Machine-learning estimates, not calculations

ML-predicted DFT-HSE06 predicts that the complex formed by a substitutional S impurity at the O site and a vanadium interstitial in low quartz (SiO₂) (remark: shallow levels aren't counted) has a transition level ε(2+/+) measured from the VBM of 3.15 eV. ML-DFT-HSE06 predicts that the complex formed by the C self-interstitial and a Co interstitial in 4H-SiC (remark: shallow levels aren't counted) has a transition level ε(+/0) measured from the VBM of 1.77 eV.